Surrogate-model predictions

4H-SiC (P63mc), P_C-La_C pair
functional: ML-HSE06 hybrid DFT
association energy (La_C^× + P_C^• -> (La_C–P_C)^•, > 0 is attractive): 0.2 eV

monoclinic HfO2 (P21/c), interstitial K next to interstitial O
functional: estimated HSE06 hybrid DFT
association energy (K_i^• + O_i^• -> (K_i–O_i)^••, > 0 is attractive): 0 eV

wurtzite AlN (P63mc), Nb on Al's site next to Sc on Al's site
functional: ML-predicted HSE06 hybrid DFT
association energy (Nb_Al^•• + Sc_Al^× -> (Nb_Al–Sc_Al)^••, > 0 is attractive): 0.09 eV

rutile SnO2 (P42/mnm), P on Sn's site next to Zn on Sn's site
functional: ML-predicted HSE06 hybrid DFT
association energy (P_Sn^• + Zn_Sn^• -> (P_Sn–Zn_Sn)^••, > 0 is attractive): 0.5 eV

C (Fd-3m), Y on C's site next to interstitial F
functional: ML-estimated HSE06 hybrid DFT
association energy (Y_C^× + F_i′ -> (Y_C–F_i)′, > 0 is attractive): 1.92 eV

GaN, Li_i-C_i pair
functional: ML-estimated HSE06 hybrid DFT
association energy (C_i^• + Li_i^• -> (C_i–Li_i)^••, > 0 is attractive): -0.1 eV

tetragonal GeO2, Zn_Ge-Si_O pair
functional: ML-predicted HSE06 hybrid DFT
association energy (Fermi level at the conduction band minimum, > 0 is attractive): -0.59 eV

theta-Al2O3, O_i-H_i pair
functional: ML-estimated HSE06 hybrid DFT
association energy (Fermi level at the valence band maximum, > 0 is attractive): -0.49 eV

monoclinic ZrO2 (P21/c), Sr on Zr's site next to interstitial Cl
functional: estimated HSE06 hybrid DFT
association energy (Sr_Zr^× + Cl_i^• -> (Sr_Zr–Cl_i)^•, > 0 is attractive): 1.08 eV

diamond cubic Si (Fd-3m), Ag on Si's site next to interstitial K
functional: ML-HSE06 hybrid DFT
association energy (Ag_Si′ + K_i^• -> (Ag_Si–K_i)^×, > 0 is attractive): 0.84 eV